This document contains no calculations or measurements, only machine-learned estimates of what each named method would give. Some random noise has been added.

We consider the O_i defect placed at the Lu3Si5 (AlB2 type with ordered vacancies)-on-Ge(111) interface (remark: an idealized interface), for which the estimated r2SCAN energy of segregation (dopant at the optimal interface site minus dopant in the semiconductor) is about -3.2 eV.
We report the estimated r2SCAN+rVV10 relaxed film-substrate work of separation for AgMg(110) on MoB2(10-14) (rhombohedral MoB2 structure) with P at a coverage of 1/3 ML between them (remark: this method has passed no lab check, and failed one on pairs that react) as about 1.71 J/m2.
Checked the estimated r2SCAN interface segregation energy for interstitial Pt at the junction of YZn and SiGe(001) (remark: an idealized interface) and got -2.65 eV.
Based on estimated r2SCAN, the dopant segregation energy for the YRh2/SiGe(001) interface with an extra Cl atom between lattice sites (remark: an idealized interface) is estimated at about -3.0 eV.
Going by estimated r2SCAN, the energy of segregation (dopant at the optimal interface site minus dopant in the semiconductor) for the Cr interstitial at the interface of Si(001) with an overlayer of amorphous ScTaO4 (remark: an idealized interface; a learned potential made the glass) should be about -0.1 eV.
